A fitted model's guesses for known or invented materials

Formula & Theory & Density [g/cm³] \\
\hline
amorphous Si14Ge15Sb3Se68 & an ML model of a learned potential & 3.6 \\
amorphous La58Si27Y15 oxynitride with 40% N & an ML model of a learned potential & 5.4 \\
silicon strontium tantalum oxide glass (Sr/(Si+Sr+Ta) = 0.3, Ta/(Si+Sr+Ta) = 0.17) & an ML model of a learned potential & 4.0 \\
amorphous As20Si25S55 & an ML model of a learned potential & 2.1 \\
S-Sb glass (33 at.% Sb, balance S) & an ML model of a learned potential & 3.8 \\
gallium magnesium aluminum tantalum oxide glass (Mg/(Ga+Mg+Al+Ta) = 0.27, Al/(Ga+Mg+Al+Ta) = 0.26, Ta/(Ga+Mg+Al+Ta) = 0.1) & an ML model of a learned potential & 4.2 \\
strontium aluminum silicon oxide glass (Al/(Sr+Al+Si) = 0.37, Si/(Sr+Al+Si) = 0.11) & an ML model of a learned potential & 3.7 \\
amorphous Ga33Sc29Te27Se11 & an ML model of a learned potential & 4.6 \\